compound	space group	case	theory	remark	result
Ce2InS5	Pbam	(100) surface	ML-r²SCAN	-	workfunction 5.27 eV
SrCdSiGeP4	P1	-	ML-r2SCANh	-	ε<sub>inf</sub> 8.9
Cr3GaC	Cmcm	(021) surface	ML-r²SCAN	-	surface energy 2.07 J/m²
CdGa20P20S	P3	Cd on P's site	ML-HSE	further charges may be stable	(+/0) thermodynamic transition level above the valence band edge 1.24 eV